Estimated by a model fitted to DFT

P-62m CaAgAs(10-10) on P312 SrGeTeO6(11-22)
functional: surrogate r²SCAN+rVV10
work of separation: 1.58 J/m^2